{"compound": "CoRbLiF6", "space_group": "P-31c, No. 163", "method": "ML-r2SCAN+U and PBEsol+U", "static dielectric constant": 5.83}
{"compound": "Cr2LaNaP4O15", "space_group": "P4/nmm, No. 129", "method": "ML-r2SCAN+U, with HSE06's ε∞", "static dielectric constant": 8.6}
{"compound": "Ta2RaRb2O7", "space_group": "I4/mmm, No. 139", "method": "ML-DFT-r2SCAN", "static dielectric constant": 38.5}
{"compound": "TiMgCa2GeO7", "space_group": "P-421m, No. 113", "method": "ML-DFT-r2SCAN", "static dielectric constant": 16.9}